Learned estimates of DFT results.

We ran ML-r²SCAN on a-Al0.61Si0.3La0.09O1.33N0.22 (remark: a learned potential made the glass) and found that its formation energy is -2.83 eV/atom.
When CoZr3S6 [P31m] is calculated with ML-r²SCAN, the bulk modulus is 53 GPa.
When GdB6 on AlN(0001) is calculated with ML-r2SCAN with HSE06 band edges (remark: this method failed a lab check; 4f levels left out), the electron barrier is 1.78 eV.
When Ca3Mg7Cu2 [R-3m] is calculated with ML-r2SCAN+rVV10, the formation energy is -0.04 eV per atom.
We ran ML-r²SCAN on Li8GeO6 [R-3, No. 148] and found that its hole mass is 3.2 m_e.
We ran ML-r²SCAN on YbRu2Pt10 [Cmcm, No. 63] and found that its plasma frequency is 3.21 eV.
When Al2CdAg2Hg3Te8 [I-42m, No. 121] (temperature: 300) is calculated with ML-r²SCAN, the mean lattice thermal conductivity with one isotope of each element at 300 K by the Boltzmann equation in r2SCAN is 0.53 W/(m K).
We ran ML-r2SCAN+rVV10 with HSE06 band edges on the Pb(110)/monolayer GeS contact (remark: this method failed a lab check) and found that its electron barrier is 0.84 eV.
We ran ML-r²SCAN on Pt2Ga3 on α-Ga2O3(11-20) and found that its interface energy is 1.17 J/m².
When a-Al0.5Ca0.26Si0.24O0.94N0.37 is calculated with ML-r2SCAN with HSE06's shift (remark: a learned potential made the glass; this method failed a lab check), the estimated Tauc gap is 4.93 eV.
When a C6H10O3(0 1 0) slab [P-1, No. 2] is calculated with ML-r2SCAN+rVV10, the surface energy is 0.12 J/m².
When TlAg2GaSe4 [I-4, No. 82] is calculated with ML-r2SCAN+rVV10, the estimated band gap is 0.09 eV.
We ran ML-r2SCAN+rVV10 with HSE06 band edges on a P63/mmc GaSe(0001)/I4/mmm Ca4P2O(001) heterostructure, coincidence cell 2 and found that its valence offset (film less substrate) is -1.05 eV.
When TbBi3S6 [P21/m, No. 11] is calculated with ML-r2SCAN+rVV10, the mean lattice thermal conductivity with one isotope of each element at 300 K by the Boltzmann equation in r2SCAN is 1.42 W/(m K).
We ran ML-r2SCAN+rVV10 with HSE06 band edges on Dy replacing Cd in stannite Ag2CdSnS4 (remark: further charges may be stable; 4f levels left out) and found that its transition level above valence band (+1/0) is 1.28 eV.
When P42/n Zr3Si(110) on F-43m ThNiSn(110) is calculated with ML-r2SCAN+rVV10 with HSE06 band edges (remark: this method failed a lab check), the electron barrier is -0.01 eV.
We ran ML-r2SCAN+rVV10 on Be(0001) on LaGaO3(120) (orthorhombic perovskite structure) (remark: this method failed a lab check) and found that its work of separation is 1.39 J/m².
When Th3SiO4 [P4/mmm] is calculated with ML-GGA-PBEsol, the bulk modulus is 151 GPa.
When the (100) surface of BaPoO3 [Pm-3m] (from the bulk band edges) is calculated with ML-r²SCAN, the ionization potential is 3.60 eV.
When Fe2CuP4PdO16 [P-62m] is calculated with ML-r2SCAN+U, the formation energy is -1.88 eV per atom.
We ran ML-r²SCAN on La2RuAu [Amm2, No. 38] and found that its formation energy is -0.53 eV per atom.
When amorphous Ta58Bi27Zn8Ti7 oxide is calculated with ML-r2SCAN+rVV10 (remark: a learned potential made the glass), the formation energy is -2.62 eV/atom.
We ran ML-r2SCAN with HSE06 band edges on SrVO3 on SiGe(110) (remark: this method failed a lab check) and found that its electron barrier is 0.68 eV.
When a neutral Zn monovacancy in La10Zn8O3 [P6/mmm, No. 191] (μ_Zn at the Zn-rich limit) is calculated with ML-r²SCAN, the formation energy is 1.18 eV.
We ran ML-r²SCAN on Hf2CoRhSb2 [P63mc] and found that its formation energy is -0.75 eV per atom.
When DyNi2Ge2 [I4/mmm, No. 139] is calculated with ML-r²SCAN, the plasma frequency is 4.98 eV.
We ran ML-r²SCAN on a MoSrSbO6(1 1 0) slab [P42nm, No. 102] and found that its ionization potential is 4.63 eV.
When the amorphous HfSiO4–BaAg interface is calculated with ML-r²SCAN (remark: a learned potential made the glass), the unrelaxed work of separation is 2.05 J/m².
We ran ML-r²SCAN on the (031) surface of Ca3Zn8Sn3 [Immm] and found that its surface energy is 0.78 J/m².
We ran ML-r²SCAN on ErInTe2 [R-3m, No. 166] and found that its hole mass is 0.183 m_e.
When an amorphous SiO2–HfO2 dielectric stack incorporating a layer of Al–Po–O with cation fractions of 50% Al and 50% Po is calculated with ML-r²SCAN (remark: a learned potential made the glass; this method failed a lab check; the HfO2 is largely crystalline), the threshold shift is -0.600 V.
We ran ML-HSEsol on Cd2HgTe3 [P1, No. 1] and found that its electronic permittivity is 8.3.